- orthorhombic Rh3Zn [Cmcm]: ML-r2SCAN meta-GGA minimum unscreened plasma energy over polarizations 3.49 eV